A fitted model's guesses for real and hypothetical materials:

## LaScCu6NiPdPt6 (P-6m2, No. 187)
ML-r2SCAN results
average elastic wave velocity vm: 2.4 km/s

## Zr4BiAsP2 (P-6m2, No. 187)
ML-r2SCAN results
average elastic wave velocity vm: 3.6 km/s

## Hf2Ti8Pd5Ru5 (Pm-3, No. 200)
ML-r2SCAN results
average elastic wave velocity vm: 3.1 km/s

## KTmZnSe3 (Cmcm, No. 63)
ML-r2SCAN+rVV10 results
average elastic wave velocity vm: 2.1 km/s

## YIn5P (P4/mmm)
ML-r2SCAN results
average elastic wave velocity vm: 1.9 km/s

## LaTiGe2Si (I4mm, No. 107)
ML-r2SCAN results
average elastic wave velocity vm: 3.3 km/s

## Hf5In3 (P63/mcm, No. 193)
ML-r2SCAN results
average elastic wave velocity vm: 2.5 km/s

## Dy2Mn4Fe3Sb3O18 (P-1, No. 2)
ML-r2SCAN+U results
average elastic wave velocity vm: 3.5 km/s

## Gd3N2Se (P-3m1, No. 164)
ML-r2SCAN results
average elastic wave velocity vm: 3.3 km/s

## Ta2Tl4Cd10PtSe22 (C2/m, No. 12)
ML-r2SCAN+rVV10 results
average elastic wave velocity vm: 1.6 km/s

## langbeinite-type Rb2Mg2(SO4)3
ML-r2SCAN results
average elastic wave velocity vm: 3.5 km/s

## LaCu3PtAu2 (C2/m)
ML-r2SCAN results
average elastic wave velocity vm: 2.0 km/s

## Ta2Re2C2N (P63/mmc, No. 194)
ML-r2SCAN results
average elastic wave velocity vm: 4.1 km/s

## MgPd6Zn8 (R-3, No. 148)
ML-r2SCAN results
average elastic wave velocity vm: 2.2 km/s

## Zr7Al2B2CN3 (I-4m2, No. 119)
ML-r2SCAN results
average elastic wave velocity vm: 5.2 km/s

## Ca3LaP3 (P213, No. 198)
ML-r2SCAN results
average elastic wave velocity vm: 3.5 km/s

## Sr2InV3O11 (P-1, No. 2)
ML-r2SCAN results
average elastic wave velocity vm: 3.1 km/s

## La4MgRu (F-43m)
ML-r2SCAN results
average elastic wave velocity vm: 1.7 km/s

## RaThO3 (Cmc21, No. 36)
ML-r2SCAN results
average elastic wave velocity vm: 2.4 km/s

## Mn2SiO4 (Pnma, No. 62)
ML-r2SCAN+U results
average elastic wave velocity vm: 3.9 km/s

## Hf4VGa3 (I4/mcm, No. 140)
ML-r2SCAN results
average elastic wave velocity vm: 2.9 km/s

## Pb4AsTe2S (P2/m)
ML-r2SCAN+rVV10 results
average elastic wave velocity vm: 1.9 km/s

## BaSr8Sb6 (R-3)
ML-r2SCAN+rVV10 results
average elastic wave velocity vm: 2.0 km/s

## Sc3Co7Si4Sb2 (Pmmm)
ML-r2SCAN results
average elastic wave velocity vm: 4.2 km/s

## FePt6F (P4/mmm, No. 123)
ML-r2SCAN results
average elastic wave velocity vm: 2.1 km/s

## La2Pt3PdP4 (P-4m2)
ML-r2SCAN results
average elastic wave velocity vm: 2.7 km/s

## Sr2CaGe5Pd3Pt3 (P-4m2, No. 115)
ML-r2SCAN results
average elastic wave velocity vm: 2.1 km/s

## GaInMo2O8 (P-3m1, No. 164)
ML-r2SCAN+U results
average elastic wave velocity vm: 2.5 km/s

## Sc16TiGe15O56 (R-3m)
ML-r2SCAN results
average elastic wave velocity vm: 5.3 km/s

## SrLu2O4 (Cmcm)
ML-r2SCAN results
average elastic wave velocity vm: 3.3 km/s

## Y2Au4Ni3Si (P-4m2, No. 115)
ML-r2SCAN results
average elastic wave velocity vm: 1.7 km/s

## Si5Al2 (I4/m, No. 87)
ML-r2SCAN results
average elastic wave velocity vm: 5.0 km/s